Estimates for ideal, clean interfaces

{"formula": "MoO₃(100) [Pnma] grown on Cu₂ZnGeS₄(001) [I4̄2m]", "xc": "ML-predicted r²SCAN+rVV10", "work of separation [J/m²]": 0.59}
{"formula": "LaMg(110) [Pm3̄m] grown on LaRhO₃(100) [Pnma]", "xc": "ML-predicted r²SCAN+rVV10", "remark": "this method failed a lab check: work of separation", "work of separation [J/m²]": 4.53}
{"formula": "ZrGe₂(010) [Cmcm] grown on GaAs(100) [F4̄3m]", "xc": "ML-predicted r²SCAN+rVV10", "remark": "this method failed a lab check: work of separation", "work of separation [J/m²]": 1.72}
{"formula": "NiS(101̄1) [R3m] grown on Ge(100) [Fd3̄m]", "xc": "ML-predicted r²SCAN+rVV10", "remark": "this method failed a lab check: work of separation", "work of separation [J/m²]": 1.43}
{"formula": "P6/mmm CoSn(10-10) on R-3m MgAl2Se4(0001)", "xc": "ML-predicted r²SCAN+rVV10", "remark": "this method failed a lab check: work of separation", "work of separation [J/m²]": 0.51}
{"formula": "F-43m BeS(110) on P42/mnm MgF2(100)", "xc": "ML-predicted r²SCAN+rVV10", "work of separation [J/m²]": 0.44}
{"formula": "YB₂(101̄1) [P6/mmm] grown on Ti₅Si₄(101) [P4₁2₁2]", "xc": "ML-predicted r²SCAN+rVV10", "work of separation [J/m²]": 2.82}
{"formula": "MgAu(100) [Pm3̄m] grown on Sr₂Ru₃O₁₀(100) [C2/m]", "xc": "ML-predicted r²SCAN+rVV10", "work of separation [J/m²]": 3.3}
{"formula": "NiSi(011) [Pnma] grown on CuS(0001) [P6₃/mmc]", "xc": "ML-predicted r²SCAN+rVV10", "work of separation [J/m²]": 1.81}
{"formula": "Ti₂AlC(0001) [P6₃/mmc] grown on Cr₃C(011) [Pnma]", "xc": "ML-predicted r²SCAN+rVV10", "work of separation [J/m²]": 4.71}
{"formula": "Pnma Pt3Ge2(001) on R-3m KLaS2(0001)", "xc": "ML-predicted r²SCAN+rVV10", "remark": "this method failed a lab check: work of separation", "work of separation [J/m²]": 0.62}
{"formula": "Rb₂HgO₂(101) [I4/mmm] grown on K₂PtS₂(001) [Immm]", "xc": "ML-predicted r²SCAN+rVV10", "work of separation [J/m²]": 0.61}
{"formula": "CoSi(100) [P2₁3] grown on Ca₄As₂O(001) [I4/mmm]", "xc": "ML-predicted r²SCAN+rVV10", "remark": "this method failed a lab check: work of separation", "work of separation [J/m²]": 1.87}
{"formula": "Fd-3m SrPd2(100) on Pm-3m TlCl(110)", "xc": "ML-predicted r²SCAN+rVV10", "remark": "this method failed a lab check: work of separation", "work of separation [J/m²]": 1.25}
{"formula": "AlInP₂(112) [P4̄m2] [zincblende (110)] grown on Ba₂CaWO₆(112) [I4/m]", "xc": "ML-predicted r²SCAN+rVV10", "work of separation [J/m²]": 1.3}
{"formula": "ZnS(110) [F4̄3m] grown on Na₃Sb(101̄0) [P6₃/mmc]", "xc": "ML-predicted r²SCAN+rVV10", "work of separation [J/m²]": 0.45}
{"formula": "Ta₅Si₃(110) [I4/mcm] grown on Si₂CN₄(100) [Aea2]", "xc": "ML-predicted r²SCAN+rVV10", "remark": "this method failed a lab check: work of separation", "work of separation [J/m²]": 2.56}
{"formula": "Zr₃O(0001) [R3̄c] grown on Pd(111) [Fm3̄m]", "xc": "ML-predicted r²SCAN+rVV10", "work of separation [J/m²]": 5.27}
{"formula": "ZrSi₂(001) [Cmcm] grown on Mo₂N(001) [I4₁/amd]", "xc": "ML-predicted r²SCAN+rVV10", "work of separation [J/m²]": 2.89}
{"formula": "P63/mmc Sr(10-11) on Cmcm CrB(111)", "xc": "ML-predicted r²SCAN+rVV10", "work of separation [J/m²]": 2.42}
{"formula": "Cu(111) on MgCO3(10−14) (calcite structure)", "xc": "ML-predicted r²SCAN+rVV10", "remark": "this method failed a lab check: a work of adhesion's change between two substrates", "work of separation [J/m²]": 0.53}
{"formula": "Pm-3n Nb3Pt(110) on R-3m Ba3Nb2O8(0001)", "xc": "ML-predicted r²SCAN+rVV10", "remark": "this method failed a lab check: work of separation", "work of separation [J/m²]": 1.27}
{"formula": "W(111) [Im3̄m] grown on Te₂SO₇(110) [Pmn2₁]", "xc": "ML-predicted r²SCAN+rVV10", "remark": "this method failed a lab check: work of separation", "work of separation [J/m²]": 2.31}
{"formula": "Ti(0001) [P6₃/mmc] grown on As(0001) [R3̄m]", "xc": "ML-predicted r²SCAN+rVV10", "work of separation [J/m²]": 2.36}